A fitted model's guesses:

[ML-r²SCAN+rVV10 with HSE06 band edges] CsCl-type TiRe(110) contact on orthorhombic NiFe2O4(100) [spinel (110)] (remark: this method failed a lab check): n-SBH = 0.99 eV
[ML-r²SCAN+rVV10 with HSE06 band edges] chalcopyrite AgInTe2(110)/tetragonal ZnSnAs2(110): barrier height for holes going from AgInTe2 to ZnSnAs2 = -0.16 eV